Surrogate-model predictions

iridium(111) on a tin monosulfide (100) substrate by surrogate r2SCAN+rVV10 (remark: this method failed a lab check: work of separation) -> interfacial work of separation 1.74 J/m2
Pnnm InS(010) on R-3m CdCl2(0001) by surrogate r2SCAN+rVV10 -> interfacial work of separation 0.18 J/m2
copper gallium sulfide (101) on an AlInP₂(100) [zincblende (110)] substrate by surrogate r2SCAN+rVV10 -> interfacial work of separation 1.18 J/m2
Zr₂Se(010) on a SnSb₂Te₄(0001) substrate by surrogate r2SCAN+rVV10 (remark: this method failed a lab check: work of separation) -> interfacial work of separation 1.83 J/m2
SrSn₂As₂(0001) on an Ag₂BaSnSe₄(010) substrate by surrogate r2SCAN+rVV10 (remark: this method failed a lab check: work of separation) -> interfacial work of separation 0.38 J/m2
gallium selenide (0001) [P6₃/mmc] on a sodium phosphide (101̄0) substrate by surrogate r2SCAN+rVV10 -> interfacial work of separation 0.26 J/m2
lanthanum tantalate (100) on a Ga₂AsP(112) [zincblende (110)] substrate by surrogate r2SCAN+rVV10 -> interfacial work of separation 0.89 J/m2
tantalum pentoxide (100) on a CaPdF₆(011̄2) substrate by surrogate r2SCAN+rVV10 -> interfacial work of separation 1.03 J/m2